Approximate values from a learned model for known or invented materials (not first-principles results).

With ML-r2SCAN with HSE06 band edges, we obtain for a PtSn2 contact to GaN(000-1) (remark: this method failed a lab check) a Schottky barrier height for electrons of 1.56 eV.
With ML-r2SCAN+rVV10, we obtain for ordered KI0.5Br0.25Cl0.25 (P2/m) an effective mass of electrons of 0.40 m0.
With an ML model of a dielectric-dependent hybrid + spin-orbit coupling, we obtain for a SrSnxTi1−xO3 (x = 0.75)/BaxPb1−xSnO3 (x = 0.5) heterostructure on a (001) Ba0.5Ca0.5Zr0.75Ti0.25O3 substrate (remark: this method failed a lab check) a valence band lineup (SrSn0.75Ti0.25O3 measured from Ba0.5Pb0.5SnO3) of -0.37 eV.
With ML-r2SCAN+rVV10, we obtain for Cmcm Nb2B3(010) on F-43m YPtSb(100) (remark: this method failed a lab check) a work of separation per unit area of 2.72 J m-2.
Calculations on the hexagonal NiSb(0001)/TlAlTe2(211) (I4/mcm) interface with ML-r2SCAN+rVV10 with HSE06 band edges (remark: this method failed a lab check) yield a Schottky barrier height for electrons of 0.40 eV.
With an ML model of the study of adsorption in HSE06 (starting from r2SCAN's structures), we obtain for Al2Ca3GaMn5(100) (Cmcm) an Ead of H using HSE06 of -0.80 eV.
Calculations on Al2MgN2(10-12) (P63/mmc) (from the bulk band edges) with ML-r²SCAN yield an IP of 4.06 eV.
With ML-r2SCAN+rVV10 with HSE06 band edges, we obtain for the quartz-type SiO2(0001)/La(111) interface a Schottky barrier height for electrons of 1.10 eV.
Calculations on a-ZrO2–MgO–TiO2–Ta2O5 (31.7 mol% ZrO2, 29.5 mol% MgO, 29.5 mol% TiO2, 9.3 mol% Ta2O5) with ML-r²SCAN (remark: a learned potential made the glass) yield a low-frequency dielectric constant of 21.0.
Calculations on an InxGa1−xP (x = 0.875)/ZnS1−xSex (x = 0.75) heterostructure on a (001) InP substrate with ML-HSE06 + spin-orbit coupling (remark: this method failed a lab check) yield a conduction band lineup (ZnS0.25Se0.75 measured from In0.875Ga0.125P) of 0.29 eV.
Calculations on O8Ta2Te (Cm) with ML-r²SCAN yield an electronic part of the relative permittivity at the r²SCAN level of 4.29.
Calculations on a ReO3 contact to H-terminated diamond(001) with ML-r2SCAN with HSE06 band edges (remark: this method failed a lab check) yield a Schottky barrier height for electrons of 4.91 eV.